Estimated by a model fitted to DFT

formula	symmetry	case	functional	result
MgO	Fm-3m	Na on Mg's site next to Zn on Mg's site	ML-predicted HSE06	energy gain upon Na_Mg(-1) + Zn_Mg(0) → Na_Mg–Zn_Mg(-1) 0.07 eV
β-Si3N4	-	K on Si's site next to Mg on Si's site	ML-estimated HSE06	association energy for K_Si(-3) + Mg_Si(-2) → K_Si–Mg_Si(-5) -2.14 eV
4H-SiC	-	complex of Sb at a Si site and an O_i interstitial	estimated HSE06	pair binding energy for a Fermi level at mid-gap -0.06 eV
quartz-type GeO2	-	nearest-neighbour configuration of one Ti atom in place of a host Ge atom and a vacant O site	ML-HSE06	pair binding energy at total charge 0 -0.41 eV